Surrogate-model predictions

formula; functional; remark; W_sep [J m-2]
V(100) on a SrNb4O6(001) substrate; surrogate r2SCAN+rVV10; -; 3.46
P63/mmc C(0001) on I4/mcm Co2B(211); surrogate r2SCAN+rVV10; -; 0.25
CuAu(101) on a PmPo(100) substrate; surrogate r2SCAN+rVV10; -; 1.85
Nb3B4(001) on a RbSmSe2(10-14) substrate; surrogate r2SCAN+rVV10; this method failed a lab check: work of separation; 1.56
Gd3NbO7(010) on a BaO2(001) substrate; surrogate r2SCAN+rVV10; -; 0.72
Pm-3m RbCaF3(110) on I4/mmm CaO2(001); surrogate r2SCAN+rVV10; -; 0.55
VB(111) on a V3Ge(111) substrate; surrogate r2SCAN+rVV10; -; 4.63
hexagonal La(0001) on a Ca3BiN(100) substrate; surrogate r2SCAN+rVV10; this method failed a lab check: work of separation; 1.29
NiGe(101) on an Ir3Si4(100) substrate; surrogate r2SCAN+rVV10; -; 2.97
Pm-3m TaIr3(100) on Cmcm ZrGe2(001); surrogate r2SCAN+rVV10; -; 4.37
P4/mbm Ta3B2(100) on Pm-3m NdHg(110); surrogate r2SCAN+rVV10; -; 2.97
P63/mmc PtSb(10-10) on Im-3m Ta(110); surrogate r2SCAN+rVV10; -; 3.15
I4/mmm WSi2(110) on I4/mmm Cs2HgO2(110); surrogate r2SCAN+rVV10; this method failed a lab check: work of separation; 1.43
CoGe2(111) on a Ta(110) substrate; surrogate r2SCAN+rVV10; -; 3.87
Pt5Se4(001) on a RuGe(110) substrate; surrogate r2SCAN+rVV10; this method failed a lab check: work of separation; 1.62
CaF2(111) on a CaMg2Sb2(0001) substrate; surrogate r2SCAN+rVV10; -; 0.71